Calculated results with some random noise added

cubic GaAs, nearest-neighbor pair of a Ga vacancy and As at a Ga site / approximate HSE06 (remark: As_Ga–v_Ga(+1) can rearrange into a lower defect; As_Ga–v_Ga can rearrange into a lower defect; v_Ga can rearrange into a lower defect) / fixed-charge binding energy (q = +1) 1.15 eV
cuprite Cu2O, Cl-on-O substitution as a nearest neighbour of an interstitial H atom / approximate HSE06 / transition level above valence band (0/-1) 1.67 eV